Surrogate-model predictions

- tetragonal copper indium sulfide (110)/orthorhombic BaB2Se6(001) stack: ML-estimated r2SCAN+rVV10 W_sep 0.3 J/m²
- diniobium carbide (01−11)–zirconium(0001) interface: ML-estimated r2SCAN+rVV10 (remark: this method has passed no lab check, and failed one on pairs that react) W_sep 4 J/m²
- NiAs-type rhodium monotelluride (10-10)/monoclinic alumina(100) stack: ML-estimated r2SCAN+rVV10 (remark: this method failed a lab check: work of separation) W_sep 0.3 J/m²
- Im-3m Ta(100) on Fd-3m HfW2(110): ML-estimated r2SCAN+rVV10 W_sep 5.4 J/m²
- hexagonal NbAu2(10-10)/cubic silicon(110) stack: ML-estimated r2SCAN+rVV10 (remark: this method failed a lab check: work of separation) W_sep 3.5 J/m²
- Pm-3m HfRu(110) on Pm-3n W(100): ML-estimated r2SCAN+rVV10 W_sep 5 J/m²
- B-ended aluminum diboride (0001)–platinum(001) interface: ML-estimated r2SCAN+rVV10 (remark: this method has passed no lab check, and failed one on pairs that react) W_sep 3.8 J/m²
- tetragonal Cs2HgO2(001)/tetragonal K2MgH4(001) stack: ML-estimated r2SCAN+rVV10 W_sep 0.2 J/m²
- hexagonal YCu5(11-21)/rhombohedral La4Ti3O12(0001) stack: ML-estimated r2SCAN+rVV10 (remark: this method failed a lab check: work of separation) W_sep 1.5 J/m²
- Pn-3m Cu2O(111) on P-3m1 CaMg2N2(0001): ML-estimated r2SCAN+rVV10 W_sep 1.6 J/m²
- cuprite cuprous oxide (110)/half-Heusler TmNiSb(100) stack: ML-estimated r2SCAN+rVV10 W_sep 2.4 J/m²
- tetragonal Ti5Si4(100)/tetragonal Nb4O5(201) stack: ML-estimated r2SCAN+rVV10 W_sep 2.7 J/m²
- tetragonal lead titanate (210)/tetragonal bismuth oxytelluride (103) stack: ML-estimated r2SCAN+rVV10 W_sep 1.2 J/m²
- cubic ScPt(110)/face-centered cubic platinum(100) stack: ML-estimated r2SCAN+rVV10 W_sep 4.8 J/m²
- rhombohedral barium hexafluorotitanate (10-10)/rhombohedral RbHoO2(10-14) stack: ML-estimated r2SCAN+rVV10 W_sep 0.6 J/m²
- hexagonal gallium nitride (10-10)/orthorhombic potassium aurate (011) stack: ML-estimated r2SCAN+rVV10 W_sep 1.2 J/m²
- trigonal tin disulfide (0001)/trigonal CaMg2As2(0001) stack: ML-estimated r2SCAN+rVV10 W_sep 0.6 J/m²
- Fm-3m Fe3Si(111) on Fmmm Cs2P3(111): ML-estimated r2SCAN+rVV10 (remark: this method failed a lab check: work of separation) W_sep 1.1 J/m²
- orthorhombic Pt2Ge3(100)/face-centered cubic gold(100) stack: ML-estimated r2SCAN+rVV10 W_sep 2.6 J/m²
- Pm-3m HoHg(110) on P63/mmc VP(10-10): ML-estimated r2SCAN+rVV10 W_sep 2.3 J/m²
- hexagonal tantalum diboride (10-11)/bixbyite holmium oxide (110) stack: ML-estimated r2SCAN+rVV10 (remark: this method failed a lab check: work of separation) W_sep 1.5 J/m²
- cubic Laves phase PrMg2(111)/cubic MgAg(100) stack: ML-estimated r2SCAN+rVV10 W_sep 2 J/m²
- hexagonal neodymium(0001)/cubic barium fluoride (111) stack: ML-estimated r2SCAN+rVV10 (remark: this method failed a lab check: work of separation) W_sep 0.6 J/m²
- cubic HfRu(110)/monoclinic copper germanium sulfide (010) stack: ML-estimated r2SCAN+rVV10 (remark: this method failed a lab check: work of separation) W_sep 2.8 J/m²
- CuAu-type NbIr(101)/cubic yttrium dihydride (111) stack: ML-estimated r2SCAN+rVV10 W_sep 2.6 J/m²
- dititanium nitride (101)–strontium(001) interface: ML-estimated r2SCAN+rVV10 (remark: this method has passed no lab check, and failed one on pairs that react) W_sep 1.4 J/m²
- cubic Nb3Pt(100)/P-Ti3AlC(100) stack: ML-estimated r2SCAN+rVV10 W_sep 4.1 J/m²
- cubic yttrium dodecaboride (111)/hexagonal Ta2GaC(0001) stack: ML-estimated r2SCAN+rVV10 W_sep 8 J/m²
- hexagonal vanadium phosphide (10-10)/cubic LuPd(111) stack: ML-estimated r2SCAN+rVV10 W_sep 2.8 J/m²
- hexagonal molybdenum phosphide (10-10)/tetragonal calcium peroxide (001) stack: ML-estimated r2SCAN+rVV10 (remark: this method failed a lab check: work of separation) W_sep 4 J/m²
- B2 thorium monotelluride (111)/rhombohedral yttrium oxyfluoride (0001) stack: ML-estimated r2SCAN+rVV10 (remark: this method failed a lab check: work of separation) W_sep 0.8 J/m²
- orthorhombic Ru2Si(100)/body-centered cubic lithium(110) stack: ML-estimated r2SCAN+rVV10 W_sep 2.7 J/m²